Approximate values from a learned model for real and hypothetical materials (not simulated directly):

Q: What does ML-DFT (r2SCAN) give for LaPd (Pm-3m, #221) (remark: without LO-TO splitting)?
A: The highest optical phonon frequency at Γ is 105 1/cm.